Machine-learning estimates, not calculations

monoclinic HfO2, Cu_i defect with the Hf vacancy as its nearest neighbour by ML-predicted HSE06 → complex binding energy with E_F at the host's own trapped hole's level 0.73 eV